Ca5Al4Pt5 in C2/c by ML-r2SCAN -> free-carrier plasma frequency 2.9 eV
Sn(TeO3)2 in P21/c, O vacancy by ML-DD-RSH-CAM (remark: further charges may be stable) -> transition level ε(+/0) measured from the VBM 3.3 eV
FeRh8(211) surface in I4/mmm, tetragonal by ML-r2SCAN -> surface energy per unit area 2.5 J/m^2
amorphous Fe0.7P0.19In0.11 by ML-r2SCAN (remark: a learned potential made the glass; the modulus is about 15% above a fully relaxed glass's) -> Young's modulus 119 GPa
YNb2Ga4 in I4/mmm, Ga migration by the vacancy mechanism, path: the easiest by ML-r2SCAN on a learned potential's paths -> E_mig 0.8 eV
Al2O3–crystalline TaZrN2 interface by ML-r2SCAN (remark: a learned potential made the glass; this method failed a lab check) -> metal gate effective work function 4.5 eV
PdSc2Se4 in Fd-3m, cubic by ML-HSE06 -> predicted E_gap 0.0 eV
P4/mmm TiAlN2(001) [rock salt (100)] on Pmn21 Cu3AsS4(010) by ML-r2SCAN+rVV10 with HSE06 band edges (remark: this method failed a lab check) -> electron Schottky barrier 0.5 eV
amorphous B0.56Si0.23P0.21Ox by ML-r2SCAN with HSE06's shift (remark: a learned potential made the glass; this method failed a lab check) -> predicted Tauc-plot optical bandgap 7.8 eV
Ag(100)/monolayer GaTe junction by ML-r2SCAN+rVV10 -> Wad (unrelaxed) 0.6 J/m^2
Y7Mg in Fm-3m, cubic by ML-r2SCAN -> E_f 0.0 eV/atom
tetragonal Mn2Au(001) on top of cubic CdTe(100) by ML-r2SCAN+rVV10 (remark: this method failed a lab check) -> ideal work of separation 1.6 J/m^2
MgAl2SiO6 in Cmcm, orthorhombic by ML-r2SCAN -> electron effective mass 0.4 m₀
C6H6CaN10Cl2Se(1-10) surface in P-1, triclinic, from the bulk band edges by ML-HSE06 -> E_vac − E_VBM 6.9 eV
Cu2MgSiSe3S in Cm, monoclinic, iron-for-magnesium substitution (Fe_Mg) by ML-DD-RSH-CAM (remark: further charges may be stable) -> transition level ε(0/-) measured from the VBM 2.5 eV
HfSiO4–CoTi interface by ML-r2SCAN (remark: a learned potential made the glass) -> W_sep (unrelaxed) 2.3 J/m^2
Mg2CdSrSe4 in I-42m, tetragonal by ML-r2SCAN+rVV10 -> κL (avg., isotopically pure, 300 K, r2SCAN-BTE) 2.2 W m-1 K-1
Rb2LiScCl6 in Fm-3m by ML-r2SCAN+U -> electron effective mass 4 m₀
monoclinic Ni3Sn4(20-1) on top of α-Ti3SiC2(0001) by ML-r2SCAN+rVV10 (remark: this method failed a lab check) -> ideal work of separation 3.5 J/m^2
body-centered cubic Mo(110) on top of monoclinic TaON(100) by ML-r2SCAN+rVV10 (remark: this method failed a lab check) -> ideal work of separation 2.8 J/m^2
Sr2SCl2F4 in P-1, triclinic by ML-r2SCAN -> E_f -3.0 eV/atom
NaTaO3/KTa0.5Nb0.5O3 on Ba0.5Sr0.5Zr0.75Sn0.25O3(001) by an ML model of a dielectric-dependent hybrid with spin–orbit coupling (remark: this method failed a lab check) -> conduction-band offset (KTa0.5Nb0.5O3 minus NaTaO3) -0.6 eV
PdAu3Pb4 in P21/m, (102) surface by ML-r2SCAN -> surface energy per unit area 0.5 J/m^2
NaAsTeO5 in P-1, triclinic by ML-r2SCAN -> predicted E_gap 3.8 eV